Surrogate-model predictions

hexagonal La2O3, Te at a site normally held by O and the F_i defect on neighbouring sites; estimated HSE06 (remark: shallow levels aren't counted); charge transition level (+1/-1) below the conduction band minimum: 3.05 eV
zinc-blende InP, interstitial Fe beside N substituting for P; ML-estimated HSE06 (remark: shallow levels aren't counted); distance of the +1/0 level below the conduction band: 0.41 eV
wurtzite AlN (P63mc), As_N-Mn_Al pair; ML-predicted HSE06 (remark: shallow levels aren't counted); +2/+1 transition level relative to the CBM (downward): 4.41 eV
θ-Al2O3, Be at an Al site next to Sr on the Al site; surrogate HSE06 (remark: shallow levels aren't counted); transition level below conduction band (0/-1): 5.15 eV
diamond, Mg on C's site next to Mo on C's site; ML-HSE06 (remark: shallow levels aren't counted); energy of the +2/+1 transition below the conduction band bottom: 4.39 eV
zinc-blende GaAs (F-43m), Ga on As's site next to interstitial F; ML-predicted HSE06 (remark: shallow levels aren't counted); 0/-1 transition level relative to the CBM (downward): 0.96 eV
BN (F-43m), Ag_B-Mo_B complex; estimated HSE06 (remark: shallow levels aren't counted); transition level below conduction band (+2/+1): 4.83 eV
α-GaN, nearest-neighbour configuration of B on the Ga sublattice and C at an interstitial site; estimated HSE06 (remark: shallow levels aren't counted); +2/+1 transition level relative to the CBM (downward): 1.7 eV
4H-SiC, Co at an interstitial site adjacent to Mg at a site normally held by Si; surrogate HSE06 (remark: shallow levels aren't counted); ε(0/-1) measured down from the conduction band edge: 1.55 eV
β-Si3N4, pair made of Si-site La and a vanadium interstitial defect; ML-DFT-HSE06 (remark: shallow levels aren't counted); donor level (0/+1) below E_c: 2.84 eV
monoclinic HfO2 (P21/c), nearest-neighbor pair of an O atom at an interstitial site and B at a Hf site; ML-estimated HSE06 (remark: shallow levels aren't counted); charge transition level (0/-1) below the conduction band minimum: 4.03 eV
alpha-Ge, As on Ge's site next to interstitial Cr; estimated HSE06 (remark: shallow levels aren't counted); ε(+2/+1) measured down from the conduction band edge: 0.45 eV